Estimated by a model fitted to DFT

ferroelectric orthorhombic HfO2, Mo–Mg complex (MoHf–MgHf) by surrogate HSE06 (remark: shallow levels aren't counted) => transition level above valence band (-4/-5) 5.56 eV